crystal, method, remark, result
"a-Si-Y-O-N (cation ratio Si:Y = 90:10, N/(N+O) = 0.09)", ML-HSE, a learned potential made the glass, estimated E_g (with band tails) 5.13 eV
a-ScAlSiOx (Sc:Al:Si = 47:43:10), ML-r²SCAN, a learned potential made the glass, estimated E_g (with band tails) 4.18 eV
"a-La–Ge–Te–S (6 at.% La, 30 at.% Ge, 11 at.% Te and 53 at.% S)", ML-r²SCAN+D3, a learned potential made the glass, estimated electronic gap not counting tail states 1.80 eV
amorphous silicon aluminum oxide (Al/(Si+Al) = 0.2), ML-HSE, a learned potential made the glass, estimated E_g (with band tails) 6.10 eV